compound; space group; theory; result
Dy2Co(SO4)2(WO3)2; P-1; ML-r2SCAN+U; hole effective mass m_p* 12.8 m0
Ra2YbPaO6; Fm-3m; ML-r2SCAN; hole effective mass m_p* 3.12 m0
Bi2MnGeO6; Pm; ML-r2SCAN+U; hole effective mass m_p* 5.0 m0
C20H13ClO5; P-1; ML-r2SCAN+rVV10; hole effective mass m_p* 9.6 m0
Na2Mg5(VO4)4; P-1; ML-r2SCAN; hole effective mass m_p* 10.5 m0
ScGaHfO5; P2/m; ML-HSE06 with spin-orbit coupling where it matters, averaged at 300 K, over all directions; average hole effective mass (HSE06) 2.33 m0
Bi3AlSe6; Cmc21; ML-r2SCAN+rVV10; hole effective mass m_p* 1.08 m0
Rb3Sr6Cr3Br8F16; P1; ML-r2SCAN+U+rVV10; hole effective mass m_p* 16.7 m0
LiFeZr2O6; C2/c; ML-r2SCAN+U; hole effective mass m_p* 7.3 m0
Bi3O4Cl; C2/c; ML-r2SCAN; hole effective mass m_p* 3.5 m0
MgWSiO6; P312; ML-r2SCAN; hole effective mass m_p* 2.55 m0
Na4MgSeO6; C2; ML-r2SCAN; hole effective mass m_p* 9.7 m0
BaMgZrTe4; I-4; ML-r2SCAN+rVV10; hole effective mass m_p* 0.91 m0
SrNbVO6; Cm; ML-r2SCAN; hole effective mass m_p* 3.5 m0
Pb12H8CdN2O5; P-1; ML-r2SCAN+rVV10; hole effective mass m_p* 1.27 m0
BiFe2AlO6; C2/c; ML-r2SCAN+U; hole effective mass m_p* 3.7 m0